Estimates, from a fitted model

# ML-estimated atomic volume [Å³]; ML-estimated incompressibility [GPa]; ML-estimated melting point [K]; ML-estimated Debye characteristic temperature [K]
NaCa7Si3F3O12, 12.88 99 2000 550
KCsNd2Mo4O16, 15.53 62 1400 300
NaMnO4, 14.11 24.3 620 290
PbAs8O18, 13.94 44.7 940 300
InPrMgO4, 12.82 144 2100 460
ZnSr4H4Br4O2, 19.92 30.9 1000 220
Na2Se3Mo3O16, 14.11 39.2 890 320
Al2Cd2S5, 21.4 54 1300 270